# Predictions of a model fitted to DFT for known or invented materials

Compound & Space group & Case & Functional & Remark & Result \\
\hline
Ce2InAlGe & No. 26 & (120) surface & ML-r2SCAN meta-GGA & - & surface formation energy 0.97 J m⁻² \\
Ga2NpF6 & No. 8 & - & ML-r2SCAN+rVV10 & - & E_f -3.02 eV/atom \\
Na(110)/Al2O3(01−12) (corundum structure) & - & - & ML-r2SCAN+rVV10 & this method failed a lab check & W_sep 0.76 J m⁻² \\
non-crystalline B0.398C0.108N0.495:H (7 at.% H, 2.928 g/cc) & - & - & ML-r2SCAN+rVV10 & a learned potential made the glass & per-atom formation energy -0.72 eV/atom \\
SnGeSiS6 & No. 2 & (211) surface, from the bulk band edges & ML-r2SCAN+rVV10 & - & ionization potential (IP) 6.61 eV \\
YScSe3 & No. 12 & chlorine replacing selenium (Cl_Se) & ML-r2SCAN+rVV10 with HSE06 band edges & further charges may be stable & donor level (0/+1) above E_v 1.38 eV \\
Ca5Ge2As6 & No. 55 & (100) surface, from the bulk band edges & ML-r2SCAN+rVV10 & - & ionization potential (IP) 3.05 eV \\
Zr3BN5 & No. 174 & - & ML-r2SCAN meta-GGA & - & isotope-pure κ_ph at T = 300 K, averaged over directions (BTE, r2SCAN) 8.4 W m⁻¹ K⁻¹ \\